Machine-learning estimates, not calculations

Task: estimate the ML-HSE06 result for the nearest-neighbour pair of the Ga_In substitutional defect and the P monovacancy in zinc-blende InP (F-43m).
Answer: binding energy with the Fermi level at the conduction band's bottom -0.01 eV

Q: What does surrogate HSE06 give for the Re_Be-V_Be complex in wurtzite BeO (P63mc)?
A: The stabilization energy of the pair in Re_Be(+3) + v_Be(-1) → Re_Be–v_Be(+2) is 2.35 eV.

Q: What does ML-predicted HSE06 give for Te on P's site next to interstitial C in zinc-blende GaP (F-43m)?
A: The neutral complex dissociation energy is 1.4 eV.

Q: What does ML-predicted HSE06 give for a complex of an interstitial H atom and Co at an interstitial site at nearest-neighbour separation in monoclinic HfO2?
A: The stabilization energy of the pair in Co_i(0) + H_i(-1) → Co_i–H_i(-1) is 0.36 eV.

Task: estimate the ML-estimated HSE06 result for beryllium at a lanthanum site paired with an extra, interstitial fluorine atom in hexagonal La2O3 (P-3m1).
Answer: neutral complex dissociation energy 1.1 eV

Task: estimate the surrogate HSE06 result for Sc replacing a Si atom next to substitutional Zn on the Si sublattice in 4H-SiC.
Answer: energy gain upon Sc_Si(-1) + Zn_Si(-2) → Sc_Si–Zn_Si(-3) -0.9 eV

Task: estimate the surrogate HSE06 result for a complex of B substituting for Si and a Cl atom at an interstitial site in HfSiO4 (I41/amd).
Answer: complex binding energy, B_Si(0) + Cl_i(+1) → B_Si–Cl_i(+1) 1.93 eV

Task: estimate the estimated HSE06 result for a complex of Li on the Al site and Na at an Al site in wurtzite AlN (P63mc).
Answer: complex binding energy, Li_Al(-2) + Na_Al(-2) → Li_Al–Na_Al(-4) -1.94 eV